Estimates for ideal, clean interfaces

formula & theory & remark & work of separation W$_{sep}$ [J/m^2] \\
\hline
Fm-3m CaSe(100) on I-42m Ag2BaGeS4(001) & ML-predicted r2SCAN+rVV10 & - & 0.4 \\
CdTe(110) [F$\bar{4}$3m]/Sb$_{2}$S$_{3}$(100) [Pnma] interface & ML-predicted r2SCAN+rVV10 & - & 0.2 \\
NbAs(001) [I4$_{1}$md]/InTe(100) [Fm$\bar{3}$m] interface & ML-predicted r2SCAN+rVV10 & - & 2.6 \\
Ca(110) [Fm$\bar{3}$m]/As(0001) [R$\bar{3}$m] interface & ML-predicted r2SCAN+rVV10 & - & 2 \\
F-43m NiMnSb(100) on Pm-3m ScPd3(111) & ML-predicted r2SCAN+rVV10 & - & 3.1 \\
Nb(111) [Im$\bar{3}$m]/Rh(111) [Fm$\bar{3}$m] interface & ML-predicted r2SCAN+rVV10 & - & 4.9 \\
In(101) [I4/mmm]/MoGe$_{2}$(001) [Pnma] interface & ML-predicted r2SCAN+rVV10 & - & 2.2 \\
interface between Ti(0001) and LaGaO$_{3}$(010) & ML-predicted r2SCAN+rVV10 & this method failed a lab check: a work of adhesion's change between two substrates & 4.9 \\
Fm-3m Co(111) on P-3m1 ZrSe2(0001) & ML-predicted r2SCAN+rVV10 & this method failed a lab check: work of separation & 1.2 \\
SrZn$_{2}$As$_{2}$(10$\bar{1}$1) [P$\bar{3}$m1]/AlAs(110) [F$\bar{4}$3m] interface & ML-predicted r2SCAN+rVV10 & - & 0.5 \\
interface between Pb(111) and TaN-ended tungsten carbide-structured TaN(10$\bar{1}$1) & ML-predicted r2SCAN+rVV10 & this method has passed no lab check, and failed one on pairs that react & 1.6 \\
Ni$_{3}$S$_{2}$(10$\bar{1}$1) [R32]/Li$_{2}$PdO$_{2}$(001) [Immm] interface & ML-predicted r2SCAN+rVV10 & this method failed a lab check: work of separation & 0.6 \\